formula & functional & valence offset (film less substrate) [eV] \\
\hline
zirconia(110) [P21/c] deposited on Ga2AsP(100) [P-4m2] [zincblende (110)], fit 2 & ML-r2SCAN+rVV10 with HSE06 band edges & -3.29 \\
zinc sulfide (110) [F-43m] deposited on silicon(111) [Fd-3m], fit 3 & ML-r2SCAN+rVV10 with HSE06 band edges & -1.82 \\
calcium oxide (100) [Fm-3m] deposited on germanium telluride (110) [Fm-3m], fit 2 & ML-r2SCAN+rVV10 with HSE06 band edges & -2.03 \\
potassium bromide (100) [Fm-3m] deposited on Y2MoO6(010) [C2/c] & ML-r2SCAN+rVV10 with HSE06 band edges & -0.24 \\
AlGaAs2(112) [P-4m2] [zincblende (110)] deposited on molybdenum diselenide (0001) [P63/mmc] & ML-r2SCAN+rVV10 with HSE06 band edges & -0.12 \\
yttrium tantalate (001) [P2/c] deposited on lanthanum aluminate (110) [Pm-3m] & ML-r2SCAN+rVV10 with HSE06 band edges & -0.54 \\
Ca4Bi2O(001) [I4/mmm] deposited on barium stannate (100) [Pm-3m] & ML-r2SCAN+rVV10 with HSE06 band edges & 3.80 \\
InGaO3(10-12) [P63/mmc] deposited on CdZnTe2(100) [P-4m2] [zincblende (110)] & ML-r2SCAN+rVV10 with HSE06 band edges & -3.11 \\
P63/m Sr3GaN3(0001) on P63mc ZnO(0001)B, fit 2 & ML-r2SCAN+rVV10 with HSE06 band edges & 1.37 \\
Fm-3m LiF(100) on R-3c LuAlO3(01-12) & ML-r2SCAN+rVV10 with HSE06 band edges & -3.60 \\
potassium lutetium sulfide (10-14) [R-3m] deposited on InGaO3(0001) [P63/mmc] & ML-r2SCAN+rVV10 with HSE06 band edges & 2.34 \\
ScAlN2(110) [Pmc21] [wurtzite (10-10)] deposited on strontium selenide (100) [Fm-3m] & ML-r2SCAN+rVV10 with HSE06 band edges & -0.31 \\